1. Sc₄Co₇As (011̄2) [P3̄m1, trigonal]: ML-r2SCAN meta-GGA work function 3.74 eV
2. Li3Al6BiP4Se4S2 [R3m], N on Se's site: ML-r2SCAN with HSE06 band edges (remark: further charges may be stable) transition level above valence band (0/-1) 0.17 eV
3. amorphous Ge40Sb28Se32: ML-r2SCAN with HSE06's shift (remark: a learned potential made the glass; this method failed a lab check) predicted Tauc gap 0.41 eV
4. olivine-type CaCoGeO₄: ML-r2SCAN meta-GGA electronic permittivity by r2SCAN 3.60